compound; space group; theory; interband ε2 (0.75 eV)
Ni5HfSi; P4/mmm; ML-r2SCAN; 18
TiB4Te2W3; R-3m; ML-r2SCAN; 30
ScIn9BiTe4; I4/mmm; ML-r2SCAN+rVV10; 44
La3Au4Si4; P2/m; ML-r2SCAN; 33
Tm2Ir21B6; Fm-3m; ML-r2SCAN; 72
Sn2AgSb; P4/mmm; ML-r2SCAN+rVV10; 72
Pd2In4Mn3; P3m1; ML-r2SCAN; 53
Ca2LaAu; R-3m; ML-r2SCAN; 47